Properties predicted by machine learning for possibly hypothetical materials (not calculations):

Compound & Symmetry & System & Functional & Remark & Result \\
\hline
Mn$_2$PdUZn$_7$ & P1 & (011) facet & ML-RPBE & - & DFT-RPBE CO adsorption energy -0.96 eV \\
BeGeO$_3$ & Cc & - & ML-HSE06 & - & predicted band-gap energy 5.66 eV \\
glassy silicon boron germanium lithium oxide (Si$_{0.42}$B$_{0.4}$Ge$_{0.12}$Li$_{0.06}$O$_{1.71}$) & - & - & ML-r²SCAN & a learned potential made the glass & static dielectric constant 4.16 \\
Ga$_4$LiSr & P$\bar{6}$m2 & (10$\bar{1}$3) facet & ML-r²SCAN & - & E$_{vac}$ − E$_F$ 3.49 eV \\
NiSi$_2$ (111) contact to single-layer SnS & - & - & ML-r²SCAN+rVV10 with HSE06 band edges & this method failed a lab check & electron barrier height 1.02 eV \\
Ba$_3$F$_{10}$Nb & Cmcm & - & ML-r²SCAN & - & predicted band-gap energy 1.13 eV \\
Li$_3$OS$_3$V & Pmn2$_1$ & - & ML-r²SCAN+rVV10 & - & mean κ$_{lat}$ at 300 K with no phonon–isotope scattering (r2SCAN phonon BTE) 4.6 W/(m K) \\
F-43m CdTe(110) on P-31m CdAs2O6(10-10) & - & - & ML-r²SCAN+rVV10 & this method failed a lab check & work of separation W$_{sep}$ 0.55 J m⁻² \\
BaO$_6$TeZr & P312 & at 300 K & ML-r²SCAN & - & κ$_L$ (isotopically pure) 4.1 W/(m K) \\
hexagonal TaSi$_2$ (0001) on top of orthorhombic BaB$_2$Se$_6$ (001) & - & - & ML-r²SCAN+rVV10 & this method failed a lab check & work of separation W$_{sep}$ 1.13 J m⁻² \\
AsBiRh & P2$_1$/m & (001) facet & ML-RPBE & - & DFT-RPBE OH adsorption energy 0.46 eV \\
Al$_6$CaO$_{16}$Y$_4$ & P1 & - & ML-r²SCAN & - & shear modulus G 120 GPa \\
Ga$_2$MgPd$_5$ & Immm & - & ML-r²SCAN & - & heat of formation -0.60 eV per atom \\
Ca$_{23}$GeHf$_4$O$_{32}$ & Cm & - & ML-r²SCAN & - & optical dielectric constant calculated with r2SCAN 3.62 \\
P-3m1 ZrSe2(0001) on Fm-3m Xe(100) & - & - & ML-r²SCAN+rVV10 with HSE06 band edges & - & band offset VBM(film) − VBM(substrate) 2.15 eV \\
Co$_3$O$_8$P$_2$ & P2$_1$/c & - & ML-r²SCAN+U & - & CBM effective mass 27.3 mₑ \\
PbHf$_{0.25}$Ge$_{0.75}$O$_3$/BiGaO$_3$ heterostructure on LSAT(001) & - & - & an ML model of a dielectric-dependent hybrid + spin-orbit coupling & this method failed a lab check & band offset VBM(first layer) − VBM(second layer) -0.15 eV \\
Ga$_4$IrRa & Pmma & (011) facet & ML-r²SCAN & - & surface formation energy 0.83 J m⁻² \\
CsO$_9$Ta$_3$ & P2$_1$/m & - & ML-r²SCAN & - & hole mass 4.6 mₑ \\
Ni$_2$Rh$_{13}$ & P$\bar{1}$ & (01$\bar{1}$) facet & ML-r²SCAN & - & surface formation energy 2.26 J m⁻² \\
amorphous La52Ga40Co8 oxide & - & - & ML-r²SCAN+rVV10 & a learned potential made the glass & modulus of elasticity 83 GPa \\
hexagonal Na$_3$P (0001) on top of hexagonal BaAgP (10$\bar{1}$0) & - & - & ML-r²SCAN+rVV10 & this method failed a lab check & work of separation W$_{sep}$ 0.78 J m⁻² \\
In$_4$Sc$_5$ & P$\bar{3}$m1 & (10$\bar{1}$0) facet & ML-r²SCAN & - & surface formation energy 1.17 J m⁻² \\
CdMgS (Cd content 31.25%)/Si$_{0.875}$Ge$_{0.0625}$Sn$_{0.0625}$ heterostructure on GaAs(110) & - & - & ML-HSE06 + spin-orbit coupling & this method failed a lab check & band offset VBM(first layer) − VBM(second layer) -2.14 eV \\